Approximate values: calculated results with some random noise added.

With exchange and correlation described by approximate r2SCAN meta-GGA, the activation energy of diffusion for iridium-vacancy-assisted migration of iridium-site silicon in Ir is 2.54 eV.
The activation energy of diffusion that approximate r2SCAN meta-GGA assigns to rhodium-vacancy-assisted migration of rhodium-site gold in Rh is 3.70 eV.
For the activation energy of diffusion of ruthenium-vacancy-assisted migration of ruthenium-site silver in Ru, approximate r2SCAN meta-GGA yields 5.1 eV.
For silver-vacancy-assisted migration of silver-site copper in Ag, we find the approximate r2SCAN meta-GGA activation energy of diffusion to be about 1.6 eV.
The approximate r2SCAN meta-GGA value of the activation energy of diffusion for platinum-vacancy-assisted migration of platinum-site silicon in Pt (remark: The final single points moved r2SCAN's barrier by -0.10 eV, so it depends on the k-points, or on which electronic state a run finds) is about 0.62 eV.
When copper-vacancy-assisted migration of copper-site palladium in Cu is treated with approximate r2SCAN meta-GGA, the activation energy of diffusion is 1.60 eV.
According to approximate r2SCAN meta-GGA, the activation energy of diffusion for Ge migration by the vacancy mechanism in Ti (P63/mmc, hcp, on Ti's site, paired with a vacancy of Ti) equals 3.46 eV.
As for titanium-vacancy-assisted migration of titanium-site indium in hcp Ti (P6₃/mmc, #194), the activation energy of diffusion with approximate r2SCAN meta-GGA comes out at 3.07 eV.
[approximate r2SCAN meta-GGA] The activation energy of diffusion for copper-vacancy-assisted migration of copper-site silicon in Cu is about 1.6 eV.
For molybdenum-vacancy-assisted migration of molybdenum-site indium in Mo, we find the approximate r2SCAN meta-GGA activation energy of diffusion to be 3.83 eV.
Using approximate r2SCAN meta-GGA, we find that the activation energy of diffusion for Nb migration by the vacancy mechanism in Ta (Im-3m, bcc, on Ta's site, paired with a vacancy of Ta) is about 4.09 eV.
Evaluating the activation energy of diffusion for Cu migration by the vacancy mechanism in Co (P63/mmc, hcp, on Co's site, paired with a vacancy of Co) with approximate r2SCAN meta-GGA gives 2.8 eV.
In the approximate r2SCAN meta-GGA description of gold-vacancy-assisted migration of gold-site vanadium in Au, the activation energy of diffusion is about 0.85 eV.
